{"formula": "Ag2GaBO4", "sg": "Pc", "xc": "ML-r2SCAN+rVV10", "B0 [GPa]": 147}
{"formula": "Sr3Y2Si3", "sg": "Fmm2", "xc": "ML-r2SCAN", "B0 [GPa]": 42.5}
{"formula": "MgTi12Be2AsIr5", "sg": "P4/mbm", "xc": "ML-r2SCAN", "B0 [GPa]": 164}
{"formula": "La2Mg2AlV2Sn", "sg": "Cmcm", "xc": "ML-r2SCAN", "B0 [GPa]": 56}
{"formula": "La4OSi2", "sg": "I-42d", "xc": "ML-r2SCAN", "B0 [GPa]": 60}
{"formula": "AgPdAl2O4", "sg": "R-3m", "xc": "ML-r2SCAN", "B0 [GPa]": 189}
{"formula": "Hf6Sn3C4", "sg": "P63/mmc", "xc": "ML-r2SCAN", "B0 [GPa]": 151}
{"formula": "NiZnSn4", "sg": "I4/mcm", "xc": "ML-r2SCAN", "B0 [GPa]": 72}